{"compound": "tetragonal Y2Au4AlSi3", "space_group": "P-4m2", "method": "ML-DFT-r2SCAN", "R(650 nm) [%]": 48.2}
{"compound": "Mn10ZnSi3B4", "space_group": "Imm2", "method": "ML-DFT-r2SCAN", "R(650 nm) [%]": 53.2}
{"compound": "orthorhombic Y8Ti4Si2Ge4C3", "space_group": "Cmcm", "method": "ML-DFT-r2SCAN", "R(650 nm) [%]": 45.8}
{"compound": "tetragonal Zr5Zn4Cu5Pt2Au4", "space_group": "P4/mmm", "method": "ML-DFT-r2SCAN", "R(650 nm) [%]": 54.4}
{"compound": "tetragonal Ag6NaZn", "space_group": "I4/mmm", "method": "ML-DFT-r2SCAN", "R(650 nm) [%]": 91.3}
{"compound": "cubic EuZn4P12", "space_group": "Im-3", "method": "ML-DFT-r2SCAN", "R(650 nm) [%]": 36.2}
{"compound": "tetragonal Sc2NbPt2Au", "space_group": "I-4", "method": "ML-DFT-r2SCAN", "R(650 nm) [%]": 54.7}
{"compound": "tetragonal Ce3Mn4Cl", "space_group": "I4/mcm", "method": "ML-DFT-r2SCAN", "R(650 nm) [%]": 55.1}
{"compound": "tetragonal Ni5B2P", "space_group": "I4/mcm", "method": "ML-DFT-r2SCAN", "R(650 nm) [%]": 54.9}
{"compound": "La2Co2InAl", "space_group": "Cm", "method": "ML-DFT-r2SCAN", "R(650 nm) [%]": 52.9}
{"compound": "tetragonal Ti2RhPdRu2Al2", "space_group": "P-4m2", "method": "ML-DFT-r2SCAN", "R(650 nm) [%]": 50.1}
{"compound": "cubic Mo3PtC", "space_group": "Pm-3m", "method": "ML-DFT-r2SCAN", "R(650 nm) [%]": 63.0}
{"compound": "Mg6IrGa5", "space_group": "P2/m", "method": "ML-DFT-r2SCAN", "R(650 nm) [%]": 78.4}
{"compound": "trigonal Sc2MnIr2", "space_group": "P-3m1", "method": "ML-DFT-r2SCAN", "R(650 nm) [%]": 51.7}
{"compound": "UMnAl4", "space_group": "P2/m", "method": "ML-DFT-r2SCAN", "R(650 nm) [%]": 58.7}
{"compound": "rhombohedral Sr3Ag7Pt2", "space_group": "R-3m", "method": "ML-DFT-r2SCAN", "R(650 nm) [%]": 64.8}
{"compound": "monoclinic Nb2Rh2Pd", "space_group": "C2/m", "method": "ML-DFT-r2SCAN", "R(650 nm) [%]": 62.1}
{"compound": "WAg3", "space_group": "Pmmn", "method": "ML-DFT-r2SCAN", "R(650 nm) [%]": 59.7}
{"compound": "YbAgPd4Rh3", "space_group": "I4/mmm", "method": "ML-DFT-r2SCAN", "R(650 nm) [%]": 67.3}
{"compound": "rhombohedral Be8Ni18H9", "space_group": "R-3m", "method": "ML-DFT-r2SCAN", "R(650 nm) [%]": 58.8}
{"compound": "cubic Ba8Al3In12Ag23Ir6", "space_group": "P-43m", "method": "ML-DFT-r2SCAN", "R(650 nm) [%]": 62.3}
{"compound": "tetragonal Os4Al7Ge", "space_group": "P4mm", "method": "ML-DFT-r2SCAN", "R(650 nm) [%]": 39.7}
{"compound": "orthorhombic Ti2Rh3Pt3", "space_group": "Pmmm", "method": "ML-DFT-r2SCAN", "R(650 nm) [%]": 63.8}
{"compound": "monoclinic Co2Ir2Pd5Pt3", "space_group": "C2/m", "method": "ML-DFT-r2SCAN", "R(650 nm) [%]": 73.9}
{"compound": "orthorhombic Sc3TiNi2", "space_group": "Pmc2_1", "method": "ML-DFT-r2SCAN", "R(650 nm) [%]": 50.0}
{"compound": "cubic GdSc3O4", "space_group": "Pm-3n", "method": "ML-r²SCAN+U", "R(650 nm) [%]": 70.1}
{"compound": "tetragonal Ca2Ga3Ni2RuRhC", "space_group": "I-4m2", "method": "ML-DFT-r2SCAN", "R(650 nm) [%]": 56.7}
{"compound": "orthorhombic Pd5Al", "space_group": "Cmmm", "method": "ML-DFT-r2SCAN", "R(650 nm) [%]": 67.1}
{"compound": "trigonal Mn4Ni2Sb3Rh9", "space_group": "P-31m", "method": "ML-DFT-r2SCAN", "R(650 nm) [%]": 54.0}
{"compound": "orthorhombic LaIr5Al7", "space_group": "Imm2", "method": "ML-DFT-r2SCAN", "R(650 nm) [%]": 53.0}
{"compound": "YPdAl4Ge2", "space_group": "R-3m", "method": "ML-DFT-r2SCAN", "R(650 nm) [%]": 51.0}
{"compound": "orthorhombic Sc6Ti2SbSe3", "space_group": "Cmcm", "method": "ML-DFT-r2SCAN", "R(650 nm) [%]": 48.5}